# Estimates from a network trained on simulations for materials that may not exist (not calculations)

We ran ML-HSE06 + spin-orbit coupling on the InP<sub>0.3125</sub>As<sub>0.6875</sub>/Zn<sub>0.5</sub>Cd<sub>0.5</sub>S<sub>0.125</sub>Se<sub>0.125</sub>Te<sub>0.75</sub> interface, coherently strained to (001)-oriented GaSb (remark: this method failed a lab check) and found that its conduction band offset of Zn<sub>0.5</sub>Cd<sub>0.5</sub>S<sub>0.125</sub>Se<sub>0.125</sub>Te<sub>0.75</sub> with respect to InAs<sub>0.6875</sub>P<sub>0.3125</sub> is 0.8 eV.
When the InP<sub>0.25</sub>As<sub>0.75</sub>/In<sub>0.625</sub>Ga<sub>0.375</sub>As<sub>0.5</sub>Sb<sub>0.5</sub> interface, coherently strained to (001)-oriented GaAs is calculated with ML-HSE06 + spin-orbit coupling (remark: this method failed a lab check), the conduction band offset of In<sub>0.625</sub>Ga<sub>0.375</sub>As<sub>0.5</sub>Sb<sub>0.5</sub> with respect to InAs<sub>0.75</sub>P<sub>0.25</sub> is 0.3 eV.